# Estimates from a network trained on simulations

Calculations on indium-site tin (Sn$_{In}$) in AgIn$_2$AsS$_2$ in I$\bar{4}$m2 with ML-HSE06 hybrid DFT (remark: further charges may be stable) yield a transition level above valence band (0/-1) of 1.07 eV. Calculations on the (1 0 3) surface of CaGe$_2$ in I4$_1$/amd with ML-DFT (PBEsol) yield a surface energy of 0.59 J/m2.